KLiF2 [Cmcm] was studied in ML-r²SCAN, where its high-frequency dielectric constant equals 1.9.
GdCuIrPt2 [P-3m1, No. 164] was studied in ML-OFR2, where its estimated band gap equals 0.0 eV.